Output of a DFT surrogate.

We ran ML-r²SCAN+rVV10 on Sr2SiBi3 [Pmm2] and found that its Pugh ratio (K/G) is 4.08.